These calculated values have been blurred a little, so none is exact

{"compound": "crystalline InGaZnO4, with Ga and Zn ordered in rows", "system": "first-neighbour pair formed by the O vacancy and a single Al atom replacing Zn", "method": "approximate HSE06", "thermodynamic charge transition level (+3/+1) from the valence band [eV]": 2.39}
{"compound": "monoclinic ZrO2", "system": "N occupying one O site and Si occupying one Zr site on neighbouring sites", "method": "approximate HSE06", "neutral-state association energy [eV]": 1.24}
{"compound": "HfZrO4", "space_group": "Pc", "system": "substitutional silicon on the hafnium sublattice beside a nitrogen atom occupying an oxygen site, an ordered alloy", "method": "approximate HSE06", "remark": "N_O–Si_Hf(+5) has rearranged away from the named sites; N_O–Si_Hf(+5) may not be converged; the host may rearrange around N_O(+5); N_O(+5) may not be converged", "binding energy of the +5 complex [eV]": 2.84}
{"compound": "rutile SnO2", "system": "Cl_O with a neighbouring V_O carrying total charge +3", "method": "approximate r2SCAN", "migration barrier (in all three dimensions) [eV]": 1.91}
{"compound": "wurtzite BeO", "system": "F_O-F_O complex", "method": "approximate HSE06", "transition level below conduction band (0/-2) [eV]": 1.04}
{"compound": "2H-WSe2", "system": "complex of N on the Se sublattice and one N atom in place of a host Se atom at nearest-neighbour separation", "method": "approximate HSE06", "binding energy associated with N_Se(0) + N_Se(0) → N_Se–N_Se(0) [eV]": 0.42}
{"compound": "magnesia (MgO)", "space_group": "Fm-3m, cubic", "system": "interstitial vanadium diffusion, rock-salt, 2+ charge state, unpaired electrons: 3", "method": "approximate DFT-r2SCAN", "remark": "In r2SCAN a form with the displaced host atom further from the guest, or the host further rearranged, lies up to 0.2 eV below the lowest compact form", "migration barrier (in all three dimensions) [eV]": 0.82}
{"compound": "BN", "space_group": "F-43m", "system": "first-neighbour pair formed by a single C atom replacing B and a single H interstitial", "method": "approximate HSE06", "binding energy (attraction positive) for C_B(+1) + H_i(-1) → C_B–H_i(0) [eV]": 2.94}
{"compound": "monoclinic HfO2", "space_group": "P21/c", "system": "nearest-neighbor pair of a vacant O site and an In_Hf substitution", "method": "approximate HSE06", "ε(+2/+1) − E_V [eV]": 0.56}
{"compound": "zinc-blende ZnTe", "system": "interstitial vanadium diffusion, 2+ charge state, unpaired electrons: 3", "method": "approximate r2SCAN", "remark": "The search reached its limit of time before it had tried every likely hop, so a lower path is likelier than usual", "migration barrier (in all three dimensions) [eV]": 0.89}
{"compound": "SrTiO3", "space_group": "I4/mcm", "system": "interstitially diffusing Br with charge +1, tetragonal", "method": "approximate HSE06", "remark": "The lowest form's or the saddle's largest moves, in the smaller cell and then in HSE06, add up to over 0.8 Å, so HSE06's value is less sure", "activation energy for migration (in all three dimensions) [eV]": 0.97}
{"compound": "wurtzite AlN", "space_group": "P63mc", "system": "empty N lattice site as a nearest neighbour of B substituting for Al", "method": "approximate HSE06", "remark": "B_Al–v_N can rearrange into a lower defect", "energy gain upon B_Al(0) + v_N(-1) → B_Al–v_N(-1) [eV]": 0.7}